ML-r2SCAN+U predicts that the neutral v<sub>O</sub> defect in triclinic SnPb<sub>13</sub>O<sub>18</sub> in P1 (O-rich) has an energy of formation of 1.88 eV.
ML-r2SCAN+rVV10 gives a neutral Se vacancy in MgV4Se8 in F-43m (Se-rich) an energy of formation of 2.41 eV.
ML-r2SCAN+U gives the neutral Va<sub>F</sub> defect in rhombohedral VPtF<sub>6</sub> in R-3 (F-rich) an energy of formation of 3.97 eV.
ML-r²SCAN predicts that a neutral O vacancy in YBiO2S in P21/m (O-rich) has an energy of formation of 4.39 eV.
ML-r²SCAN gives a neutral Al vacancy in CdAl4As4Se in R3m (Al-rich) an energy of formation of 4.48 eV.
ML-r²SCAN gives a neutral Ge vacancy in Ag12Ge4Te13 in I-43m (Ge-rich) an energy of formation of 1.44 eV.
ML-r²SCAN gives the neutral v<sub>Pt</sub> defect in hexagonal ZrAuPt in P6<sub>3</sub>/mmc (Pt-rich) an energy of formation of 1.99 eV.
ML-r²SCAN predicts that a neutral La vacancy in LaCr2Zn9 in P6/mmm (La-rich) has an energy of formation of 3.43 eV.
ML-r²SCAN predicts that the neutral v<sub>Y</sub> defect in orthorhombic Y<sub>3</sub>AlSe<sub>6</sub> in Cmc2<sub>1</sub> (Y-rich) has an energy of formation of 7.85 eV.
ML-r²SCAN gives the neutral v<sub>Ga</sub> defect in hexagonal Ba<sub>2</sub>Au<sub>3</sub>Ga<sub>6</sub> in P-62m (Ga-rich) an energy of formation of 0.73 eV.
ML-r²SCAN predicts that the neutral v<sub>Sc</sub> defect in orthorhombic Sc<sub>6</sub>Nb<sub>4</sub>Ge<sub>25</sub>W<sub>20</sub> in Ibam (Sc-rich) has an energy of formation of 2.50 eV.
ML-r²SCAN predicts that the neutral v<sub>O</sub> defect in tetragonal Pb<sub>3</sub>Ta<sub>3</sub>O<sub>10</sub> in I-4m2 (O-rich) has an energy of formation of 4.61 eV.